ML-r2SCAN+rVV10 gives amorphous Si66Hf34 oxide (remark: a learned potential made the glass) a density of 4.3 g/cm^3.
ML-r2SCAN+rVV10 gives amorphous (WO<sub>3</sub>)<sub>0.837</sub>(Al<sub>2</sub>O<sub>3</sub>)<sub>0.163</sub> (remark: a learned potential made the glass) a density of 5.0 g/cm^3.